Crystal  Symmetry  Method  Rms Fermi velocity [×10⁵ m/s]
Ti-Zn-Ga-Pt compound Ti₆Zn₆Ga₄Pt₁₅  P-6m2  ML-r2SCAN meta-GGA  3.29
Ac9Cr3Ge3PdS12  P-1  ML-r2SCAN meta-GGA  2.77
Mn15GaSi4  P4/mmm  ML-r2SCAN meta-GGA  2.45
Nb-Co-Ni-Pt compound Nb₂CoNi₂Pt₂  Pmmn  ML-r2SCAN meta-GGA  2.92
Ni-Mg compound Ni₅Mg  P4/mmm  ML-r2SCAN meta-GGA  3.55
Nb-Pt compound Nb₂Pt₅  P4/mbm  ML-r2SCAN meta-GGA  3.44
palladium gallium antimonide Pd₆Ga₂Sb  P-62m  ML-r2SCAN meta-GGA  6.65
Ta-Pd-Zn compound TaPd₂Zn  Pnma  ML-r2SCAN meta-GGA  3.39
Mo11Au3C10  P-1  ML-r2SCAN meta-GGA  3.03
Hf3Fe8Au  R3m  ML-r2SCAN meta-GGA  2.76
Mn2NiPtCu2Al2  P-4m2  ML-r2SCAN meta-GGA  6.54
Mg-Au-In compound Mg₃Au₄In  Im-3m  ML-r2SCAN meta-GGA  13.2
Ba5 Ga1 Si2  Cmce  ML-r2SCAN meta-GGA  2.25
Ge3 Mo1 N4  P-6m2  ML-r2SCAN meta-GGA  3.70
magnesium nickel iridium boride MgNiIr₂B  P4/mmm  ML-r2SCAN meta-GGA  4.32
Mn-Nb-Ga compound Mn₂NbGa  P4/mmm  ML-r2SCAN meta-GGA  4.63
magnesium aluminum sulfide MgAl₅S₈  F-43m  ML-r2SCAN meta-GGA  5.44
Ba-Sr-Al-Cu compound BaSr₆Al₆Cu₄  I4/mmm  ML-r2SCAN meta-GGA  3.35
Zr-Al-Sn-Bi compound Zr₁₅Al₃Sn₂Bi₁₀  P6₃/mmc  ML-r2SCAN meta-GGA  3.22
Ag-Zn-Sn compound Ag₃ZnSn₂  Cmcm  ML-r2SCAN meta-GGA  9.4
TiRh3Ga2  P-3m1  ML-r2SCAN meta-GGA  2.55
Au-Zn-Mg compound Au₅Zn₇Mg  Imm2  ML-r2SCAN meta-GGA  8.6
Sr2Ca2Sb  I4/mmm  ML-r2SCAN meta-GGA  3.25
Sr-Y-Pt compound Sr₃YPt₈  R3m  ML-r2SCAN meta-GGA  4.24